Predictions of a model fitted to DFT for known or invented materials.

We ran ML-r2SCAN on PbNbAsO5 (P-1) and found that its CB1–CB2 separation is 0.21 eV.
When K3Pb2BiO6 (C2/m) is calculated with ML-r2SCAN, the CB1–CB2 separation is 1.98 eV.
When C13H9Cl2N5O2Se (P-1) is calculated with ML-r²SCAN+rVV10, the CB1–CB2 separation is 0.07 eV.
When RuGa3 (P42/mnm) is calculated with ML-r2SCAN, the CB1–CB2 separation is 0.01 eV.
When NaCaP3O9 (P-1) is calculated with ML-r2SCAN, the CB1–CB2 separation is 1.28 eV.
When Tl2AgPaS4 (P2/m) is calculated with ML-r²SCAN+rVV10, the CB1–CB2 separation is 0.09 eV.
We ran ML-r²SCAN+rVV10 on C13H9Cl2Tc5O2Se (P-1) and found that its CB1–CB2 separation is 0.03 eV.
When hexagonal perovskite Ba5Nb4O15 is calculated with ML-r2SCAN, the CB1–CB2 separation is 0.03 eV.